Machine-learning estimates, not calculations

compound, symmetry, case, functional, migration barrier [eV]
AlN, #186, "interstitial Se (Se_i) diffusion, wurtzite, q = -2", surrogate r²SCAN, 1.34
BN, #194, "interstitial Nb (Nb_i) diffusion, hexagonal, q = +3", ML-estimated HSE, 0.83
C, Fd-3m, "Sb migration by the interstitial mechanism, diamond-cubic, charge -1", ML-predicted HSE, 5.59
GaSb, F-43m, "F migration by the interstitial mechanism, zinc-blende, charge -1", estimated HSE, 0.92
NiSi, Pnma, "Sn migration by the vacancy mechanism, orthorhombic, on Si's site, paired with a vacancy of Si", estimated r²SCAN, 1.87
Si2N2O, #36, "interstitial Mg (Mg_i) diffusion, orthorhombic, q = 0", ML-HSE, 0.66
YF3, #62, "interstitial La (La_i) diffusion, orthorhombic, q = +3", surrogate r²SCAN, 2.11
TiSrO3, #140, "interstitial Zn (Zn_i) diffusion, tetragonal, q = +3", estimated HSE, 1.39